{"formula": "hexagonal lanthanum yttrium indium phosphide LaY4InP4", "sg": "P6_3/mmc", "xc": "ML-r2SCAN+rVV10", "bulk elastic modulus [GPa]": 78}
{"formula": "Ti3MnRu4", "sg": "R-3m", "xc": "ML-r2SCAN meta-GGA", "bulk elastic modulus [GPa]": 222}
{"formula": "monoclinic BrLaO3Ti", "sg": "C2/m", "xc": "ML-r2SCAN+rVV10", "bulk elastic modulus [GPa]": 80}
{"formula": "GdEr4Al15", "sg": "R-3m", "xc": "ML-r2SCAN meta-GGA", "bulk elastic modulus [GPa]": 85}